Surrogate-model predictions (not calculations):

Calculations on Mg3Mn5Si2SnO13 (C2/c) with ML-DFT-HSE06 yield an ion-clamped dielectric constant of 3.47.